Zr3GeN2 (space group P6_3/mmc, #194), neutral Ge vacancy, μ_Ge at the Ge-rich limit
functional: ML-r2SCAN meta-GGA
formation enthalpy: 1.7 eV

Ir16Si15As (space group Cm, #8), neutral Si vacancy, μ_Si at the Si-rich limit
functional: ML-r2SCAN meta-GGA
formation enthalpy: 1.6 eV

Ni4Mo3S7 (space group Fm-3m, #225), neutral S vacancy, μ_S at the S-rich limit
functional: ML-r2SCAN meta-GGA
formation enthalpy: 3.3 eV

Ca2TeO5 (space group P2_1/c, #14), neutral O vacancy, μ_O at the O-rich limit
functional: ML-r2SCAN meta-GGA
formation enthalpy: 2.5 eV